Estimates for ideal, clean interfaces

| formula | method | remark | work of separation [J/m²] |
|---|---|---|---|
| tetragonal Ta2Si(112)/D0a Cu3Al(021) junction | ML-r2SCAN+rVV10 | - | 3.83 |
| tetragonal TaO2(110)/orthorhombic inverse perovskite Sr3SiO(010) junction | ML-r2SCAN+rVV10 | this method failed a lab check: work of separation | 2.12 |
| orthorhombic Y3Ge5(010)/body-centered cubic V(100) junction | ML-r2SCAN+rVV10 | - | 2.91 |
| Ba(110) on TiO2(110) (brookite structure) | ML-r2SCAN+rVV10 | this method failed a lab check: a work of adhesion's change between two substrates | 1.99 |
| face-centered cubic Rh(100)/body-centered cubic Ta(110) junction | ML-r2SCAN+rVV10 | - | 6.62 |
| tetragonal Zr2Ni(211)/trigonal Pr2O2S(0001) junction | ML-r2SCAN+rVV10 | this method failed a lab check: work of separation | 1.85 |
| tetragonal Y2BiO2(001)/3C-Ag(111) junction | ML-r2SCAN+rVV10 | - | 2.39 |
| F-43m CdSe(100) on Pm-3m RbMnF3(100) | ML-r2SCAN+rVV10 | - | 0.72 |
| hexagonal Co(0001)/orthorhombic AgCuS(110) junction | ML-r2SCAN+rVV10 | this method failed a lab check: work of separation | 1.95 |
| hexagonal NbSe2(0001)/palmierite-type Ba3V2O8(0001) junction | ML-r2SCAN+rVV10 | this method failed a lab check: work of separation | 0.39 |
| tetragonal CoSn2(110)/rhombohedral perovskite PrAlO3(0001) junction | ML-r2SCAN+rVV10 | this method failed a lab check: work of separation | 0.92 |
| cubic LaRh2(110)/monoclinic ZrTe3(10-1) junction | ML-r2SCAN+rVV10 | - | 2.28 |
| P42/mnm GeO2(101) on Fm-3m K2O(111) | ML-r2SCAN+rVV10 | - | 0.63 |
| orthorhombic PdSi(011)/hexagonal WC(10-10) junction | ML-r2SCAN+rVV10 | - | 2.5 |
| cubic LaPb3(100)/hexagonal ScB2(10-11) junction | ML-r2SCAN+rVV10 | - | 1.83 |
| cubic LuRh2(111)/cubic LaMg2(100) junction | ML-r2SCAN+rVV10 | - | 3.48 |